The ML-estimated heat of formation of YKRb2Cl6 (Fm-3m) is usually quoted as -2.43 eV per atom.

The ML-estimated heat of formation of NiCo2La is usually quoted as -0.22 eV per atom.

The ML-estimated heat of formation of YIr3 is usually quoted as -0.44 eV per atom.

The ML-estimated heat of formation of FeH2NO5 is usually quoted as -0.87 eV per atom.

The ML-estimated heat of formation of Ni13Sr is usually quoted as -0.02 eV per atom.